Formula, Symmetry, Method, Interband imaginary permittivity ε″ at 1.25 eV
cubic HgAgTi2Th, Fd-3m, ML-DFT-r2SCAN, 35.3
TiGa2B4, Immm, ML-DFT-r2SCAN, 24.6
orthorhombic BiIn2Pd2, Immm, ML-DFT-r2SCAN, 32.0
hexagonal PbGaLa, P63mc, ML-DFT-r2SCAN, 32.3
tetragonal Cu5Au2Ag, I4/mmm, ML-DFT-r2SCAN, 2.86
orthorhombic Ca6PmAl3Si2Ni, Cmcm, ML-DFT-r2SCAN, 21.0
orthorhombic Cu5NiMg6, Immm, ML-DFT-r2SCAN, 13.8
tetragonal Pd2Ti3, P4/mbm, ML-DFT-r2SCAN, 40.5
hexagonal Ir6YP4, P-6m2, ML-DFT-r2SCAN, 16.0
Mg2ZnIn, Cm, ML-DFT-r2SCAN, 42.9
tetragonal Sr2S3PdSn4, P-4m2, ML-DFT-r2SCAN, 12.3
hexagonal Nb2NP, P-6m2, ML-DFT-r2SCAN, 22.4
tetragonal Au3Zn2Sc3Ca6Sr4, P4mm, ML-DFT-r2SCAN, 23.0
monoclinic Ti12Nb2Si9Mo4C9, C2/c, ML-DFT-r2SCAN, 28.3
hexagonal Ga2Cu3Nb, P63mc, ML-DFT-r2SCAN, 25.9
orthorhombic PdYGe2, Immm, ML-DFT-r2SCAN, 23.5
CaLa8SbIr4Au12, Pm, ML-DFT-r2SCAN, 25.3
orthorhombic RhAg3La2, Pmm2, ML-DFT-r2SCAN, 25.0
La2PdAg, P21/m, ML-DFT-r2SCAN, 21.9
orthorhombic LaMgTe2, Immm, ML-r2SCAN+rVV10, 3.67
orthorhombic Ga2Pt5Sr, Immm, ML-DFT-r2SCAN, 26.8
tetragonal SnSb4, I4/mmm, ML-DFT-r2SCAN, 52.9
cubic InMoNb6, Pm-3, ML-DFT-r2SCAN, 56.0
VRh2Ag8, P-3m1, ML-DFT-r2SCAN, 40.1